Estimates, from a fitted model

For each compound: ML-estimated microhardness [GPa]; ML-estimated coefficient of thermal expansion [10⁻⁶/K]; ML-estimated highest Raman-active frequency [cm⁻¹]; ML-estimated characteristic Debye temperature [K]
Yb0.9Ca0.1Pd2Sn3: 4.16, 14.2, 207, 227
Fe0.776Mg0.194Sb1.99As0.02O4: 2.88, 9.0, 751, 279
La0.53Ca0.47B6: 30.6, 5.3, 1144, 888
InB (space group R-3m): 5.2, 13.2, 769, 319
Ti1.015S1.97O0.03 (space group P-3m1, no. 164): 1.62, 16.9, 391, 328
In0.4Sc0.6OCl: 2.84, 12.4, 650, 291
Ti0.4W0.6C: 29.8, 6.6, 723, 642
SiPt3: 4.59, 10.7, 360, 253
Cr2Ge: 5.5, 16.5, 292, 439
Pd5IrGd2B (space group Fm-3m, no. 225): 4.85, 10.7, 421, 237
MgSr2AsP (space group Cmc21, no. 36): 4.28, 13.4, 311, 299
NbTmLa2O7: 6.9, 9.8, 835, 416
GaCdZn4AlTe8: 1.99, 8.8, 313, 201
Ba5Ga3: 1.23, 21.6, 135, 134
Hf0.99Lu0.01Co2Sn: 8.8, 10.5, 212, 342
Co1.93Mn0.07B: 11.2, 11.5, 568, 566
Pd0.95As0.05: 1.14, 12.7, 220, 258
Cd4Al6Sr3Ge4Se24: 3.38, 10.3, 383, 217
Co0.96Fe0.015Ni0.029Bi0.5Sb0.5S0.996: 7.1, 11.1, 370, 328
SCo2Ge: 5.6, 12.1, 395, 401
BaLuGaO4: 7.1, 9.3, 743, 366
SiPdW: 10.1, 8.8, 434, 364
B1.067Cl0.033Ni: 15.0, 10.6, 818, 622
Pb5Pd4Hf: 2.38, 17.8, 158, 159
RhTi3C: 9.6, 8.5, 660, 471
Pd5Eu (space group P6/mmm, no. 191): 2.53, 11.5, 242, 256
SmPd0.08Mg0.92Sn: 2.98, 14.8, 244, 274
AuPTe (space group C2/c): 3.24, 13.6, 367, 183
YLi2Si2: 4.84, 15.8, 459, 493
OCoRh: 4.77, 11.2, 487, 369
Si3Co0.86Al3.14: 8.8, 10.8, 442, 562
Nd2Ge2S7: 2.99, 10.7, 432, 272